None of the values below was calculated or measured; each is a machine-learned estimate of what the named method would yield. Some random noise has been added.

In surrogate HSE06, the neutral-pair binding energy (positive when the pair is more stable than its separate neutral parts) associated with F on the Se sublattice adjacent to Cl occupying one Se site in ZnSe is 0.73 eV.
For reference, the surrogate HSE06 binding energy (drop in energy from two distant neutral defects to one neutral pair) for rhombohedral LaAlO3 containing an empty La lattice site and Sn at a site normally held by Al as nearest neighbours is about 3.6 eV.
For reference, the surrogate HSE06 complex binding energy (sum of the two neutral formation energies minus that of the neutral pair) for one S atom in an interstitial position and the Co_Sc substitutional defect on neighbouring sites in bixbyite Sc2O3 is about 1.5 eV.
For a single P atom replacing O with an extra Zr atom between lattice sites as its nearest neighbour in θ-Al2O3 (remark: all defects neutral), surrogate HSE06 gives the binding energy as 5.7 eV.
We consider the As_Si substitutional defect and a single Te atom replacing N on neighbouring sites in Si3N4 (P63/m), for which the surrogate HSE06 pair stabilization energy (energy saved by combining two neutral defects into a neutral complex) is 2.0 eV.
[surrogate HSE06] The defect-pair binding energy (all species neutral, positive for attraction) for a single Hf interstitial paired with an extra Au atom between lattice sites at nearest-neighbour distance in Sc2O3 (Ia-3) is 3.4 eV.
The surrogate HSE06 value of the pair binding energy for interstitial vanadium with one Si atom in place of a host Ca atom as its nearest neighbour in fluorite CaF2 (remark: all defects neutral) is 0.9 eV.
For the pairwise binding energy of the Bi-on-O substitution immediately neighbouring an interstitial F atom in In2O3 (remark: all defects neutral), surrogate HSE06 yields 1.7 eV.
Note on the nearest-neighbour configuration of one H atom in an interstitial position and the C-on-S substitution in bulk 2H-MoS2: pairing energy (isolated neutral defects minus neutral pair, positive if bound) with surrogate HSE06 is 3.0 eV.
Note that the surrogate HSE06 defect-pair binding energy (all species neutral, positive for attraction) for a single Bi atom replacing As as a nearest neighbour of Bi on the As sublattice in AlAs (F-43m) is about 0.1 eV.
[surrogate HSE06] The defect-defect binding energy for one Mo atom in an interstitial position paired with La substituting for Ge at nearest-neighbour distance in quartz-type GeO2 (remark: all defects neutral) is 6.1 eV.
For a single Al atom replacing Si immediately neighbouring Zr at an interstitial site in SiO2 (P3221), the surrogate HSE06 defect-pair binding energy (all species neutral, positive for attraction) is 7.24 eV.
Surrogate HSE06 | the first-neighbour pair formed by one Fe atom in an interstitial position and one Sr atom in place of a host Si atom in Si3N4 (P63/m) | neutral-pair binding energy | 7.1 eV
For the binding energy (separated minus paired, all defects neutral) for the Ru_Ti substitutional defect in the first coordination shell of Zr at an interstitial site in TiO2 (I41/amd), the surrogate HSE06 value is 4.3 eV.
For fluorite CeO2 with Ag at a site normally held by Ce sitting right next to Nb at an interstitial site, we find the surrogate HSE06 pair binding strength (energy by which the neutral pair lies below its separate neutral constituents) to be 4.36 eV.
At the surrogate HSE06 level, the neutral binding energy (referenced to the two isolated neutral defects, positive if pairing is favoured) for the 1NN complex of the F interstitial with N substituting for Sb in GaSb is 1.25 eV.
